# Approximate values from a learned model for known or invented materials

When monoclinic lithium thallium lead oxide LiTlPb$_3$O$_8$ (C2/c) is calculated with ML-r2SCAN, the highest phonon frequency is 623 cm-1.
When monoclinic BaFeO$_2$Br (C2/m) is calculated with ML-r2SCAN+U, the highest phonon frequency is 693 cm-1.
We ran ML-r2SCAN on cubic intermetallic Fe$_2$Co$_5$IrPd$_6$ (Pm-3m) and found that its highest phonon frequency is 268 cm-1.
We ran ML-r2SCAN on Sc5Ge3 (I4/mcm) and found that its highest phonon frequency is 290 cm-1.
We ran ML-r2SCAN+rVV10 on rhombohedral BaGeF$_6$ (R-3m) and found that its highest phonon frequency is 672 cm-1.
When monoclinic vanadium niobium oxide VNbO$_4$ (C2/c) is calculated with ML-r2SCAN+U, the highest phonon frequency is 826 cm-1.
When orthorhombic silver fluoride AgF$_2$ (Pbca) is calculated with ML-r2SCAN, the highest phonon frequency is 501 cm-1.
We ran ML-r2SCAN on tetragonal intermetallic Sc$_5$Ru$_4$Rh (P4/mmm) and found that its highest phonon frequency is 295 cm-1.
When Ta3SiV (I4/mmm) is calculated with ML-r2SCAN, the highest phonon frequency is 400 cm-1.
When orthorhombic intermetallic Zn$_3$Ga$_2$ (Pbca) is calculated with ML-r2SCAN+rVV10, the highest phonon frequency is 221 cm-1.
We ran ML-r2SCAN+rVV10 on Ge4OS3 (P-1) and found that its highest phonon frequency is 553 cm-1.
We ran ML-r2SCAN on CaSi2O5 (Pbam) and found that its highest phonon frequency is 994 cm-1.
We ran ML-r2SCAN on Cs3K3HgF8 (R-3m) and found that its highest phonon frequency is 336 cm-1.
When rhombohedral gadolinium thulium oxide Gd$_3$TmO$_6$ (R-3) is calculated with ML-r2SCAN, the highest phonon frequency is 610 cm-1.
When Rb2Zn4Mn2Si4O15 (Imm2) is calculated with ML-r2SCAN+U, the highest phonon frequency is 1090 cm-1.
We ran ML-r2SCAN+rVV10 on Ta2NiO4Se2 (Cmmm) and found that its highest phonon frequency is 884 cm-1.
When Ho2OSe2 (C2/m) is calculated with ML-r2SCAN, the highest phonon frequency is 589 cm-1.
When orthorhombic CaTi$_2$AsRuO$_8$ (Cmmm) is calculated with ML-r2SCAN+U, the highest phonon frequency is 808 cm-1.
We ran ML-r2SCAN on RaAsF7 (P-1) and found that its highest phonon frequency is 754 cm-1.
We ran ML-r2SCAN on ZnUO4 (P2/c) and found that its highest phonon frequency is 794 cm-1.
We ran ML-r2SCAN on triclinic SrGe$_2$O$_5$ (P-1) and found that its highest phonon frequency is 880 cm-1.
We ran ML-r2SCAN+rVV10 on orthorhombic intermetallic KCaCoBi$_2$ (Cmc2$_1$) and found that its highest phonon frequency is 224 cm-1.
We ran ML-r2SCAN on LaCu2Zn2 (P4/nmm) and found that its highest phonon frequency is 207 cm-1.
We ran ML-r2SCAN+rVV10 on orthorhombic calcium magnesium arsenide Ca$_2$MgAs$_2$ (Cmc2$_1$) and found that its highest phonon frequency is 336 cm-1.
When orthorhombic CsLi$_6$(BO$_3$)$_2$F (Pnma) is calculated with ML-r2SCAN, the highest phonon frequency is 1377 cm-1.
When tetragonal calcium beryllium selenide Ca$_4$BeSe$_5$ (I4) is calculated with ML-r2SCAN+rVV10, the highest phonon frequency is 429 cm-1.
When monoclinic cesium titanium selenide Cs$_2$TiSe$_3$ (C2/m) is calculated with ML-r2SCAN+rVV10, the highest phonon frequency is 391 cm-1.
We ran ML-r2SCAN on tetragonal KNaSeO$_4$ (I-4) and found that its highest phonon frequency is 913 cm-1.
When orthorhombic Fe$_2$SiN$_3$ (Cmc2$_1$) is calculated with ML-r2SCAN, the highest phonon frequency is 946 cm-1.
We ran ML-r2SCAN on Ag4Sn2Se3S3 (P21/c) and found that its highest phonon frequency is 363 cm-1.
We ran ML-r2SCAN on hexagonal hafnium zinc iron selenide Hf$_2$Zn$_3$FeSe (P-6m2) and found that its highest phonon frequency is 289 cm-1.
When Ca4GeTe5 (I4) is calculated with ML-r2SCAN+rVV10, the highest phonon frequency is 223 cm-1.